Estimates, from a fitted model

Table. ML-estimated dielectric constant.
Li₂Na₄S₅Ni₂O₂₀ = 6.3
NaAuMoO4 = 8.0
Sr₂HgGe₂S₇ = 11.0
MgFeS2O8 = 6.8
Ba₁.₅Sr₀.₅NbInLa₀.₀₃₆O₆.₀₅ = 30.5
SrEu₂(As₂O₇)₂ = 9.5
SrLi₂P₄O₁₂ = 6.8
Ba₃B₂Mo₃O₁₂ = 13.2
HoBiO₃ = 32.1
Ba₄HoB₃O₁₀ = 11.7
K₄Re₂OBr₁₀ = 8.4
BaSn(GeSe₃)₃ = 12.0
SrLa2Te5O14 = 17.2
Pb₀.₇Sn₀.₃Te = 457
HfSeO = 17.5
TbYO₃ = 18.0